Estimates, from a fitted model

Columns: ML-estimated highest optical mode frequency [cm⁻¹]; ML-estimated total thermal conductivity [W/(m K)]; ML-estimated bulk modulus [GPa]
SnCu₂MgTe₄ = 260, 2.4, 45.1
TaSiP = 470, 19, 190
InNbSm₂O₇ = 810, 1.1, 156
BrPd = 240, 8, 32.1
CuO(CeN)2 = 640, 4.9, 143
Bi2Yb4O9 = 670, 2.3, 106
NdSCl = 300, 1.6, 67
PRhS = 470, 21, 175